| crystal | space group | case | theory | surface energy [J/m2] |
|---|---|---|---|---|
| Sn2O | P312 | (10-11) surface | ML-r2SCAN | 0.3 |